Estimated by a model fitted to DFT

| Formula | Theory | Remark | Work of separation [J/m2] |
|---|---|---|---|
| hexagonal niobium gallium carbide (10-10)/hexagonal zinc(10-10) | ML-predicted r2SCAN+rVV10 | - | 2 |
| cubic TiRu(110)/marcasite-type nickel diantimonide (101) | ML-predicted r2SCAN+rVV10 | - | 2.7 |
| fcc cobalt(100)/orthorhombic divanadium carbide (010) | ML-predicted r2SCAN+rVV10 | - | 4.5 |
| hexagonal niobium gallium carbide (0001)/rock-salt neodymium nitride (100) | ML-predicted r2SCAN+rVV10 | this method failed a lab check: work of separation | 2.5 |
| P63mc Ru7B3(0001) on P6/mmm LaGa2(0001) | ML-predicted r2SCAN+rVV10 | - | 3.9 |
| tetragonal TiAlN2(110) [rock salt (100)]/cubic ScPtSb(100) | ML-predicted r2SCAN+rVV10 | this method failed a lab check: work of separation | 1.3 |
| Fm-3m Li2Te(111) on P-4m2 AlInP2(001) [zincblende (100)] | ML-predicted r2SCAN+rVV10 | - | 0.7 |
| nickel monoaluminide (110) on top of nickel germanide (011) (MnP structure) | ML-predicted r2SCAN+rVV10 | this method has passed no lab check, and failed one on pairs that react | 2.6 |
| monoclinic indium tantalate (010)/orthorhombic beryllium silicon nitride (010) | ML-predicted r2SCAN+rVV10 | - | 2.6 |
| tetragonal ditungsten boride (211)/MAX-phase Ti2AlN(0001) | ML-predicted r2SCAN+rVV10 | - | 5.4 |
| tetragonal pentamolybdenum trisilicide (110)/oP10-CrB4(001) | ML-predicted r2SCAN+rVV10 | - | 4.2 |
| monoclinic Ta2Se3(10-1)/tetragonal Ba2HfS4(001) | ML-predicted r2SCAN+rVV10 | this method failed a lab check: work of separation | 0.4 |
| orthorhombic barium titanate (100)/cubic silicon(111) | ML-predicted r2SCAN+rVV10 | - | 2 |
| D03 LaMg3(111)/rhombohedral MgB9N(0001) | ML-predicted r2SCAN+rVV10 | this method failed a lab check: work of separation | 2.5 |
| monoclinic arsenic telluride (201)/tetragonal lanthanum copper oxyselenide (101) | ML-predicted r2SCAN+rVV10 | - | 0.5 |
| cubic rubidium bromide (100)/cubic zinc selenide (100) | ML-predicted r2SCAN+rVV10 | - | 0.3 |
| trigonal CaCd2P2(0001)/hexagonal gallium nitride (0001)B | ML-predicted r2SCAN+rVV10 | - | 1.7 |
| Cmcm ScGe(111) on P6/mmm ZrB2(0001) | ML-predicted r2SCAN+rVV10 | - | 3.3 |
| Fd-3m LuRh2(111) on Pnma CoB(001) | ML-predicted r2SCAN+rVV10 | - | 4.5 |
| bcc niobium(110)/trigonal lithium hexafluorozirconate (10-10) | ML-predicted r2SCAN+rVV10 | this method failed a lab check: work of separation | 0.4 |
| hexagonal sodium phosphide (0001)/orthorhombic silicon diselenide (010) | ML-predicted r2SCAN+rVV10 | - | 0.3 |
| Pm-3m TaIr3(100) on Pm-3m PrCd(100) | ML-predicted r2SCAN+rVV10 | - | 4.5 |
| cubic praseodymium nitride (100)/tetragonal calcium hydride chloride (001) | ML-predicted r2SCAN+rVV10 | - | 0.5 |
| Al3Sc(111) on top of calcium tungstate (001) (scheelite structure) | ML-predicted r2SCAN+rVV10 | this method failed a lab check: a work of adhesion's change between two substrates | 0.7 |